- La2Pd4AgSb3 (space group P-4m2): ML-r²SCAN interband contribution to ε2 at 1 eV 23.4